crystal & space group & method & result \\
\hline
Nb3Ga2 on GaN(0001) & - & ML-DFT (r2SCAN) & specific interfacial energy 1.7 J/m² \\
Cu2Mn3NaS8 & P1 & ML-hybrid DFT (HSE06) & estimated electronic band gap 0.0 eV \\